Rough figures, taken from calculations and perturbed at random.

Method: approximate r²SCAN; property: segregation energy E_seg from the GaAs interior; structure: Sb in place of As at the interface of Al0.5Ga0.5As on GaAs(001) (0.78×10¹⁴ per cm²); value: about 0.00 eV.
Approximate r²SCAN (VASP, relaxed) puts the ΔE_seg (bulk reference) for Sb for Si in plane 5 (site 1, with 1 Ge and 3 Si as neighbours) at a contact of amorphous Ti0.50(Si,Ge)0.50 on Si0.5Ge0.5, wide sample 2 at about -0.6 eV.
Modelling He migration by the interstitial mechanism in InGaZnO4 (P2/m, ordered crystalline, charge 0) with approximate r²SCAN, one finds that the E_m along [0 1 0] is 0.90 eV.
According to approximate HSE06 + spin-orbit coupling, the valence band step from GaAs to In0.0625Ga0.9375As0.5P0.5 for In0.0625Ga0.9375As0.5P0.5/GaAs on a (001) GaAs substrate equals about -0.11 eV.
[approximate r²SCAN] The E_mig for 3D diffusion for S hopping between interstitial positions in lithium tantalate (R3c, #161, rhombohedral, q=+2) is 1.02 eV.
